Q: What does ML-DFT (r2SCAN) give for CdZn2Se3 (Cmc21)?
A: The hole mass is 0.8 m_e.

Q: What does ML-r2SCAN+rVV10 give for C7H6FPO4 (C2/c, monoclinic)?
A: The hole mass is 8 m_e.

Task: estimate the ML-r2SCAN+U+rVV10 result for Tl3Fe2Br8 (P1).
Answer: hole mass 6 m_e

Task: estimate the ML-r2SCAN+rVV10, averaged at 300 K result for C15H16N2OS (P21, monoclinic).
Answer: mean hole mass 9 mₑ

Q: What does ML-r2SCAN+U give for K2MnO3 (C2/m, monoclinic)?
A: The hole mass is 10 m_e.

Task: estimate the ML-r2SCAN+rVV10 result for Zn3S2 (Cc, monoclinic).
Answer: hole mass 0.5 m_e

Q: What does ML-r2SCAN+rVV10 give for K6Br5Cl (C2/m, monoclinic)?
A: The hole mass is 4 m_e.

Task: estimate the ML-r2SCAN+rVV10 result for Ac2MgHfS6 (P21/c, monoclinic).
Answer: hole mass 1.0 m_e

Q: What does ML-DFT (r2SCAN) give for KBi2F7 (Cmmm, orthorhombic)?
A: The hole mass is 1.0 m_e.

Q: What does ML-r2SCAN+U give for Cr2Fe3Ag3As3O19 (P-1, triclinic)?
A: The hole mass is 8 m_e.

Q: What does ML-DFT (r2SCAN) give for NaErTi2O6 (Pmn21)?
A: The hole mass is 3 m_e.

Q: What does ML-r2SCAN+rVV10 give for Fr2SiCl6 (Fm-3m, cubic)?
A: The hole mass is 3.2 m_e.

Task: estimate the ML-r2SCAN+rVV10 result for ZnGa2Te3O (P1, triclinic).
Answer: hole mass 0.5 m_e

Task: estimate the ML-HSE06 with spin-orbit coupling where it matters, averaged at 300 K, over all directions result for CaPtS2 (R-3m, rhombohedral).
Answer: mean hole mass in HSE06 0.9 mₑ

Task: estimate the ML-DFT (r2SCAN) result for rubidium beryllium phosphate (Pna21, orthorhombic).
Answer: hole mass 5 m_e

Q: What does ML-DFT (r2SCAN) give for Li3Sc3TiSe8 (R-3m, rhombohedral)?
A: The hole mass is 0.5 m_e.

Task: estimate the ML-DFT (r2SCAN) result for K2RaTa2O7 (I4/mmm, tetragonal).
Answer: hole mass 4 m_e

Q: What does ML-DFT (r2SCAN) give for Ag2PuF6 (Immm, orthorhombic)?
A: The hole mass is 7 m_e.

Task: estimate the ML-DFT (r2SCAN) result for NaTl2Sc3F12 (R-3m).
Answer: hole mass 9 m_e

Q: What does ML-r2SCAN+rVV10 give for NaGe3SbTe5 (R3m, rhombohedral)?
A: The hole mass is 0.4 m_e.

Task: estimate the ML-DFT (r2SCAN) result for Cs4NpF10 (I4/m, tetragonal).
Answer: hole mass 30 m_e

Task: estimate the ML-DFT (r2SCAN) result for K2YScS4 (P2/m).
Answer: hole mass 0.8 m_e

Q: What does ML-r2SCAN+rVV10 give for KLiTeCl6 (P-1)?
A: The hole mass is 6 m_e.

Task: estimate the ML-r2SCAN+U result for Cs2WF7 (C2/c, monoclinic).
Answer: hole mass 37 m_e